Machine-learning estimates, not calculations

1. rutile GeO2 (P42/mnm), complex of an arsenic atom occupying an oxygen site and a tantalum atom occupying a germanium site: ML-HSE06 (remark: shallow levels aren't counted) transition level above valence band (+4/+2) 0.86 eV
2. alpha-Al2O3 (R-3c), arsenic at an oxygen site next to a Zn_Al substitution: estimated HSE06 (remark: shallow levels aren't counted) +4/+3 thermodynamic level (from VBM) 1.1 eV